Machine-learning estimates for materials that may not exist (not first-principles results):

## hexagonal NiSc<sub>4</sub>N<sub>3</sub> (nickel scandium nitride) in P6<sub>3</sub>/mmc
ML-r²SCAN results
density of states at the Fermi level: 0.264 per eV per atom

## Y6Ga6Cu5Ag in Amm2
ML-r²SCAN results
density of states at the Fermi level: 0.511 per eV per atom